| Compound | Space group | Functional | Result |
|---|---|---|---|
| YMn₂C₂ | Amm2, no. 38 | ML-r²SCAN | cohesive energy 5.34 eV/atom |
| AgCr₂F₆ | P4₂/mnm, no. 136 | ML-r2SCAN+U | hydrostatic bulk modulus 91 GPa |